Machine-learning estimates, not calculations

compound	case	method	association energy for neutral pair from neutral constituents (energy released on pairing) [eV]
monoclinic Ga₂O₃	copper-on-gallium substitution neighboring a lutetium-on-gallium substitution	estimated HSE06	0.15